Surrogate-model predictions for known or invented materials (not simulated directly)

crystal, symmetry, system, functional, VBM depth below vacuum [eV]
Cs₂PbO₂, "P1̄, no. 2", "(011̄) facet, from the bulk band edges", ML-hybrid DFT (HSE06), 3.29